Na3BP2 (P2_1/c), interstitial H atom (H_{i}), under the most favorable growth conditions for the defect
functional: ML-r2SCAN with HSE06 band edges
remark: further charges may be stable
formation energy at the VBM for charge state 0: 1.64 eV